Machine-learning estimates for known or invented materials:

## orthorhombic Ag2BaSnSe4(001) contacted by trigonal Sc2C(0001)
ML-r2SCAN+rVV10 with HSE06 band edges results
remark: this method failed a lab check
Ec − EF at the interface: 0.44 eV

## P4/mmm TiAlN2(001) [rock salt (100)] on Pnma SrZrO3(001)
ML-r2SCAN+rVV10 with HSE06 band edges results
remark: this method failed a lab check
Ec − EF at the interface: 0.58 eV

## P63/mmc MnBi(10-10) on Pnma Rb2ZnCl4(001)
ML-r2SCAN+rVV10 with HSE06 band edges results
remark: this method failed a lab check
Ec − EF at the interface: 1.95 eV

## cubic SrTiO3(100) contacted by B1 NdTe(100)
ML-r2SCAN+rVV10 with HSE06 band edges results
remark: this method failed a lab check; 4f levels left out
Ec − EF at the interface: 0.07 eV